Approximate values: calculated results with some random noise added.

For Au_i migration in bulk 2H-tungsten diselenide (P63/mmc, +1 charge state) (remark: r2SCAN's barrier changed by -0.12 eV from the smaller supercell to the larger, so it may not be converged in the cell's size), the migration barrier in the (0 0 1) plane expected from approximate HSE is about 0.22 eV.
At the approximate HSE level, the binding energy of the complex ((C_Ga-F_i)[+1] from C_Ga[+1] + F_i[0], positive if bound) for the C_Ga–F_i pair in α-gallium nitride (remark: C_Ga–F_i can rearrange into a lower defect; F_i can rearrange into a lower defect) is about 1.8 eV.
For a system consisting of C-site F next to Si-site vanadium in 4H-silicon carbide (P63mc), the approximate r²SCAN E(0/+2) - E_VBM is about 1.33 eV.
Note on Fe migration by the interstitial mechanism in YF3 (Pnma, orthorhombic, charge +3, unpaired electrons: 5): migration barrier height along [0 1 0] with approximate HSE is about 1.4 eV.
According to approximate HSE, the dopant segregation energy (interface minus Si bulk) for O_i at the Ge/Si(110) heterointerface (1.59×10¹⁴/cm²) equals about -0.01 eV.
With exchange and correlation described by approximate r²SCAN, the lowest energy found relative to the nearest-neighbour configuration for defects 4.47 Å apart in charge state 0 for the Ca_Ga–Si_Ga pair in beta-gallium oxide (C2/m) is 0.4 eV.
The binding energy of the complex (neutral pair from neutral constituents, positive if bound) obtained with approximate HSE for the B_Si–N_C pair in 3C-silicon carbide is 2.5 eV.
What does approximate HSE give for the three-dimensional migration energy of Br_i migration in ordered zinc blende SiGe (F-43m, -1 charge state)? 1.6 eV.
If you need the binding energy of the complex ((C_Si-N_O)[+1] from C_Si[0] + N_O[+1], positive if bound) for the C_Si–N_O pair in low quartz (silica) (remark: the host may rearrange around C_Si–N_O(+1)), approximate HSE gives about 1.25 eV.
The approximate r2SCAN+rVV10 with HSE06 band edges number for the electron Schottky barrier of Fm-3m CrN(100) covered by P63/mmc C(0001) (remark: this method failed a lab check: a barrier's change between two metals on one substrate) is 0.46 eV.
We consider a Pnma Ca2SiO4(100)/Fm-3m CaSe(100) heterostructure, for which the approximate r2SCAN+rVV10 with HSE06 band edges VBO (Ca2SiO4 − CaSe) is -1.9 eV.
Q: What is the approximate r2SCAN (VASP, relaxed) change in electron Schottky barrier height for substitutional C on Si site 1 (1 Ti, 1 Ge and 3 Si neighbors) in the amorphous Ti0.50(Si,Ge)0.50 contact layer on Si0.5Ge0.5 (sample 12)? A: -0.22 eV.
In this work, the E_CBM - E(+1/+2) for the Ge_Si–Si_N pair in beta-silicon nitride (P63/m) (remark: Ge_Si–Si_N(+1) can rearrange into a lower defect; the host may rearrange around Ge_Si–Si_N(+1); Ge_Si–Si_N can rearrange into a lower defect) at the approximate HSE level is about 3.69 eV.
Density functional theory with approximate HSE06+SOC puts the VBO (Al0.75Ga0.25As0.3125Sb0.6875 − Al0.25Ga0.75Sb) for Al0.75Ga0.25As0.3125Sb0.6875/Al0.25Ga0.75Sb on GaSb(001) at -0.30 eV.
The segregation energy E_seg from the In0.5Ga0.5P interior obtained with approximate r²SCAN for Sb replacing P at the interface between In0.5Al0.5P and the In0.5Ga0.5P(001) substrate (0.78×10¹⁴/cm²) is 0.0 eV.
With the approximate r²SCAN functional, the E_bind of the vacancy-impurity complex (attractive if > 0) for diffusion of Pt-site Si via Pt vacancies in fcc platinum (Fm-3m) (remark: The final single points moved r2SCAN's barrier by -0.10 eV, so it depends on the k-points, or on which electronic state a run finds) works out to about 0.2 eV.
